Q: What does ML-DFT (r2SCAN) give for VGaGe in P21/m?
A: The largest sphere-integrated spin magnetisation is 1.2 μ_B.